Rough figures, taken from calculations and perturbed at random.

For the conduction band offset E$_{c}$(Ge) − E$_{c}$(Zn$_{0.875}$Mg$_{0.125}$S$_{0.375}$Se$_{0.625}$) of a Zn$_{0.875}$Mg$_{0.125}$S$_{0.375}$Se$_{0.625}$/Ge heterostructure grown on MgS$_{0.8125}$Se$_{0.1875}$(110) (remark: this method failed a lab check: barrier for electrons), approximate HSE06 with spin–orbit coupling yields 0.04 eV.
Going by approximate HSE06 with spin–orbit coupling, the conduction band offset E$_{c}$(Al$_{0.4375}$Ga$_{0.5625}$N) − E$_{c}$(GaN) for GaN/Al0.4375Ga0.5625N on GaN(10−10) should be about 0.58 eV.
For an Al$_{x}$Ga$_{1-x}$Sb (x = 0.4375)/Al$_{x}$Ga$_{1-x}$Sb (x = 0.0625) heterostructure grown on Al$_{0.0625}$Ga$_{0.9375}$Sb(001), approximate HSE06 with spin–orbit coupling gives the conduction band offset E$_{c}$(Al$_{0.0625}$Ga$_{0.9375}$Sb) − E$_{c}$(Al$_{0.4375}$Ga$_{0.5625}$Sb) as -0.4 eV.
We consider a β-Al$_{0.25}$In$_{0.25}$Ga$_{1.5}$O$_{3}$/β-Ga$_{2}$O$_{3}$ heterostructure grown on β-Al$_{0.25}$Ga$_{1.75}$O$_{3}$(001), for which the approximate dielectric-dependent hybrid with spin–orbit coupling conduction band offset E$_{c}$(β-Ga$_{2}$O$_{3}$) − E$_{c}$(β-Al$_{0.25}$In$_{0.25}$Ga$_{1.5}$O$_{3}$) is about 0.02 eV.
If you need the conduction band offset E$_{c}$(Al$_{0.375}$Ga$_{0.625}$Sb) − E$_{c}$(Al$_{0.75}$Ga$_{0.25}$Sb) for an Al$_{x}$Ga$_{1-x}$Sb (x = 0.75)/Al$_{x}$Ga$_{1-x}$Sb (x = 0.375) heterostructure grown on GaSb(001), approximate HSE06 with spin–orbit coupling gives about -0.17 eV.
[approximate HSE06 with spin–orbit coupling] The conduction band offset E$_{c}$(In$_{0.375}$Al$_{0.625}$P) − E$_{c}$(In$_{0.375}$Al$_{0.125}$Ga$_{0.5}$P) for an In$_{0.375}$Al$_{0.125}$Ga$_{0.5}$P/In$_{x}$Al$_{1-x}$P (x = 0.375) heterostructure grown on GaAs(001) is about -0.3 eV.
Approximate dielectric-dependent hybrid with spin–orbit coupling predicts the conduction band offset E$_{c}$(β-Al$_{1.5}$Ga$_{0.5}$O$_{3}$) − E$_{c}$(β-Al$_{1.5}$In$_{0.25}$Ga$_{0.25}$O$_{3}$) for a β-Al$_{1.5}$In$_{0.25}$Ga$_{0.25}$O$_{3}$/β-(Al$_{x}$Ga$_{1-x}$)$_{2}$O$_{3}$ (x = 0.75) heterostructure grown on β-Al$_{1.25}$Ga$_{0.75}$O$_{3}$(010) to be about 0.8 eV.
The short answer is that the approximate HSE06 with spin–orbit coupling conduction band offset E$_{c}$(Si$_{0.1875}$Ge$_{0.8125}$) − E$_{c}$(Si$_{0.375}$Ge$_{0.625}$) for Si0.375Ge0.625/Si0.1875Ge0.8125 on Ge(001) is about 0.57 eV.
